Q: What does ML-hybrid DFT (HSE06) give for Cd(BF4)F (space group C2/c)?
A: The electronic permittivity is 1.94.

Task: estimate the ML-hybrid DFT (HSE06) result for AgTi4(PO4)6 (space group P-1).
Answer: electronic permittivity 3.89

Q: What does ML-hybrid DFT (HSE06) give for BaFe2(SeO3)4 (space group P2/c)?
A: The electronic permittivity is 3.63.

Task: estimate the ML-DFT (r2SCAN) result for Sc5AlN6 (space group C2/m).
Answer: electronic permittivity by r2SCAN 9.1

Task: estimate the ML-DFT (r2SCAN) result for Sm7In9GeO23 (space group C2/m).
Answer: electronic permittivity by r2SCAN 4.90

Q: What does ML-r2SCAN and r2SCAN+rVV10 give for Be2SiS4 (space group P21/c)?
A: The electronic permittivity is 4.89.

Q: What does ML-DFT (r2SCAN) give for Ba2ZnTi2O7 (space group P-421m)?
A: The electronic permittivity by r2SCAN is 3.60.

Task: estimate the ML-DFT (r2SCAN) result for CrGePS (space group Pca21).
Answer: electronic permittivity by r2SCAN 15.9

Task: estimate the ML-hybrid DFT (HSE06) result for BaAl2SiSe6 (space group P1).
Answer: electronic permittivity 5.44

Q: What does ML-hybrid DFT (HSE06) give for KTl2UCl6 (space group C2/m)?
A: The electronic permittivity is 3.12.

Task: estimate the ML-HSE06, on the structure from r2SCAN result for Li3MoO4 (space group Pmmn).
Answer: electronic permittivity 3.81

Q: What does ML-hybrid DFT (HSE06) give for yttrium oxyselenide (space group I4122)?
A: The electronic permittivity is 4.91.

Q: What does ML-DFT (r2SCAN) give for sodium orthoniobate (space group I-42m)?
A: The electronic permittivity by r2SCAN is 2.60.

Task: estimate the ML-hybrid DFT (HSE06) result for Ca2InVO6 (space group P21/c).
Answer: electronic permittivity 5.01

Q: What does ML-hybrid DFT (HSE06) give for C11H12ClN3O (space group P-1)?
A: The electronic permittivity is 2.93.

Q: What does ML-DFT (r2SCAN) give for Ba3Sc3NbSi2H2O15 (space group P321)?
A: The electronic permittivity by r2SCAN is 3.58.

Q: What does ML-hybrid DFT (HSE06) give for bismuth germanate (space group I-43d)?
A: The electronic permittivity is 3.98.

Task: estimate the ML-B3LYP result for HfSeS (space group P21/m).
Answer: electronic permittivity 7.74

Task: estimate the ML-hybrid DFT (HSE06) result for CsCuS4 (space group P212121).
Answer: electronic permittivity 4.44

Task: estimate the ML-DFT (r2SCAN) result for Gd9BiO15 (space group P-1).
Answer: electronic permittivity 4.32

Task: estimate the ML-hybrid DFT (HSE06) result for DyScH2Br4 (space group P21).
Answer: electronic permittivity 3.95

Q: What does ML-DFT (r2SCAN) give for Mg3ZrO5 (space group Pca21)?
A: The electronic permittivity by r2SCAN is 3.61.

Q: What does ML-DFT (r2SCAN) give for Ba5As2O2 (space group P4/mmm)?
A: The electronic permittivity is 7.16.

Task: estimate the ML-DFT (r2SCAN) result for RbRhTi3O8 (space group Cm).
Answer: electronic permittivity by r2SCAN 5.64